Machine-learning estimates, not calculations

{"formula": "wurtzite GaN", "case": "hafnium on the gallium site paired with tin replacing a gallium atom", "xc": "estimated HSE06", "remark": "shallow levels aren't counted", "ε(+2/+1) referenced to the valence band edge [eV]": 3.09}
{"formula": "zinc-blende GaSb", "case": "H_i interstitial next to an oxygen interstitial", "xc": "surrogate HSE06", "remark": "shallow levels aren't counted", "E(+1/-1) − E_VBM [eV]": 0.55}
{"formula": "HfZrO4", "sg": "Pc", "case": "single F interstitial and one K atom in place of a host Zr atom on neighbouring sites, an ordered alloy", "xc": "ML-predicted HSE06", "remark": "shallow levels aren't counted", "E(-2/-4) − E_VBM [eV]": 2.21}
{"formula": "β-Ga2O3", "sg": "C2/m", "case": "complex of a vacant Ga site and a Cu atom at an interstitial site", "xc": "ML-HSE06", "remark": "shallow levels aren't counted", "transition level above valence band (-1/-2) [eV]": 3}
{"formula": "β-Si3N4", "case": "complex of a scandium atom occupying a silicon site and tin at a silicon site", "xc": "surrogate HSE06", "remark": "shallow levels aren't counted", "ε(-1/-3) above the valence band maximum [eV]": 4.59}
{"formula": "crystalline InGaZnO4, with Ga and Zn ordered in rows", "case": "Ge_Ga-Sn_Zn complex", "xc": "ML-estimated HSE06", "remark": "shallow levels aren't counted", "transition level for +2/+1 relative to the VBM [eV]": 2.86}
{"formula": "monoclinic HfO2", "sg": "P21/c", "case": "1NN complex of Nb substituting for Hf with a single Zr atom replacing Hf", "xc": "estimated HSE06", "remark": "shallow levels aren't counted", "position of the 0/-1 level above the VBM [eV]": 4.5}
{"formula": "zinc-blende GaAs", "case": "single Zn atom replacing Ga directly beside substitutional Ta on the Ga site", "xc": "ML-predicted HSE06", "remark": "shallow levels aren't counted", "ε(+1/0) above the valence band maximum [eV]": 0.88}
{"formula": "wurtzite BeO", "case": "La atom occupying a Be site beside Fe replacing a Be atom", "xc": "ML-predicted HSE06", "remark": "shallow levels aren't counted", "ε(+2/+1) − E_V [eV]": 2.84}
{"formula": "4H-SiC", "case": "vacant Si site adjacent to the Cu_i defect", "xc": "surrogate HSE06", "remark": "shallow levels aren't counted", "transition level above valence band (+1/0) [eV]": 0.24}
{"formula": "hafnon (HfSiO4)", "case": "Be in place of one Hf atom next to Mn on the Si site", "xc": "ML-HSE06", "remark": "shallow levels aren't counted", "0/-1 charge-state transition energy above the VBM [eV]": 1.37}
{"formula": "periclase (MgO)", "case": "extra, interstitial C atom next to interstitial H", "xc": "estimated HSE06", "remark": "shallow levels aren't counted", "E(-1/-3) − E_VBM [eV]": 6.29}
{"formula": "α-Al2O3", "case": "complex of Sc in place of one Al atom and Zr at an Al site", "xc": "ML-predicted HSE06", "remark": "shallow levels aren't counted", "transition level above valence band (-1/-2) [eV]": 7.62}
{"formula": "rutile SnO2", "case": "Fe on Sn's site next to Sr on Sn's site", "xc": "ML-predicted HSE06", "remark": "shallow levels aren't counted", "ε(0/-1) above the valence band maximum [eV]": 1.2}
{"formula": "zinc-blende SiGe", "sg": "F-43m", "case": "Ni on the Ge sublattice directly beside an interstitial F atom, an ordered alloy", "xc": "estimated HSE06", "remark": "shallow levels aren't counted", "transition level above valence band (+1/0) [eV]": 0.29}
{"formula": "cubic diamond (C)", "case": "Ni atom at an interstitial site beside P replacing a C atom", "xc": "ML-estimated HSE06", "remark": "shallow levels aren't counted", "ε(+2/+1) referenced to the valence band edge [eV]": 0.81}
{"formula": "anatase TiO2", "case": "Be_Ti-Sc_Ti pair", "xc": "estimated HSE06", "remark": "shallow levels aren't counted", "-1/-3 ionization level above the VBM [eV]": 1.52}
{"formula": "rhombohedral LaAlO3", "sg": "R-3c", "case": "La vacancy as a nearest neighbour of Ag substituting for La", "xc": "ML-predicted HSE06", "remark": "shallow levels aren't counted", "ε(-2/-3) referenced to the valence band edge [eV]": 1.03}
{"formula": "zinc-blende ZnSe", "sg": "F-43m", "case": "Mg_Zn-Zn_i complex", "xc": "surrogate HSE06", "remark": "shallow levels aren't counted", "+2/0 ionization level above the VBM [eV]": 2.03}
{"formula": "monoclinic ZrO2", "sg": "P21/c", "case": "nearest-neighbor pair of an extra, interstitial N atom and Ca replacing a Zr atom", "xc": "ML-HSE06", "remark": "shallow levels aren't counted", "position of the +1/0 level above the VBM [eV]": 1.54}
{"formula": "bixbyite In2O3", "case": "zirconium atom occupying an indium site beside copper at an indium site", "xc": "ML-predicted HSE06", "remark": "shallow levels aren't counted", "0/-1 ionization level above the VBM [eV]": 1.44}
{"formula": "α-quartz SiO2", "case": "single Nb atom replacing Si as a nearest neighbour of substitutional P on the Si site", "xc": "estimated HSE06", "remark": "shallow levels aren't counted", "ε(+2/+1) − E_V [eV]": 3.37}
{"formula": "Si2N2O", "sg": "Cmc21", "case": "nearest-neighbor pair of a vacancy on the O site and a V_N vacancy", "xc": "ML-HSE06", "remark": "shallow levels aren't counted", "ε(+3/+1) − E_V [eV]": 0.7}
{"formula": "wurtzite AlN", "case": "single Zr atom replacing Al immediately neighbouring an extra K atom between lattice sites", "xc": "ML-estimated HSE06", "remark": "shallow levels aren't counted", "transition level above valence band (+2/+1) [eV]": 3.84}
{"formula": "argutite (GeO2)", "case": "Ga on Ge's site next to Ga on Ge's site", "xc": "ML-HSE06", "remark": "shallow levels aren't counted", "0/-1 level relative to the VBM [eV]": 0.66}
{"formula": "diamond-cubic Ge", "case": "P on Ge's site next to interstitial Cr", "xc": "estimated HSE06", "remark": "shallow levels aren't counted", "thermodynamic charge transition level (+2/+1) from the valence band [eV]": 0.26}
{"formula": "zinc-blende InP", "case": "Fe_In-N_i complex", "xc": "surrogate HSE06", "remark": "shallow levels aren't counted", "+1/0 thermodynamic level (from VBM) [eV]": 0.15}
{"formula": "diamond cubic silicon", "case": "pair made of a Fe interstitial defect and a vanadium interstitial defect", "xc": "estimated HSE", "remark": "shallow levels aren't counted", "transition level ε(2+/+) measured from the VBM [eV]": 0.31}
{"formula": "2H-WS2", "sg": "P63/mmc", "case": "complex of substitutional B on the W sublattice and an extra, interstitial F atom", "xc": "surrogate HSE06", "remark": "shallow levels aren't counted", "transition level above valence band (-1/-2) [eV]": 0.74}
{"formula": "CaF2", "sg": "Fm-3m", "case": "Zr in place of one Ca atom beside Sr substituting for Ca", "xc": "ML-HSE06", "remark": "shallow levels aren't counted", "transition level for 0/-1 relative to the VBM [eV]": 9.12}